Estimates for ideal, clean interfaces

1. tetragonal Sn(110)/orthorhombic ScSi(010) junction: surrogate r2SCAN+rVV10 work of separation 1.61 J/m²
2. cubic YPo(100)/orthorhombic PbCl2(100) junction: surrogate r2SCAN+rVV10 (remark: this method failed a lab check: work of separation) work of separation 0.48 J/m²
3. cubic PrHg(110)/monoclinic GdNbO4(010) junction: surrogate r2SCAN+rVV10 (remark: this method failed a lab check: work of separation) work of separation 1.14 J/m²
4. cubic ScNi2(100)/hexagonal Tc(10-11) junction: surrogate r2SCAN+rVV10 work of separation 4.49 J/m²
5. tetragonal Ca4As2O(101)/hexagonal BeO(10-10) junction: surrogate r2SCAN+rVV10 work of separation 1.26 J/m²
6. rhombohedral SbI3(0001)/hexagonal SrCuAs(0001) junction: surrogate r2SCAN+rVV10 work of separation 0.82 J/m²
7. monoclinic ZrTe3(001)/cubic RbAu(110) junction: surrogate r2SCAN+rVV10 (remark: this method failed a lab check: work of separation) work of separation 0.57 J/m²
8. cubic HoAs(100)/cubic CaS(100) junction: surrogate r2SCAN+rVV10 (remark: this method failed a lab check: work of separation) work of separation 1.38 J/m²
9. P63/mcm Zr5Si3(10-10) on Fm-3m HgPo(110): surrogate r2SCAN+rVV10 work of separation 2.62 J/m²
10. cubic LaP(100)/tetragonal Cu2CdSnTe4(101) junction: surrogate r2SCAN+rVV10 work of separation 0.82 J/m²
11. tetragonal Sr4P2O(001)/cubic SrS(100) junction: surrogate r2SCAN+rVV10 work of separation 0.51 J/m²
12. hexagonal Er(0001)/cubic Nb(111) junction: surrogate r2SCAN+rVV10 work of separation 3.19 J/m²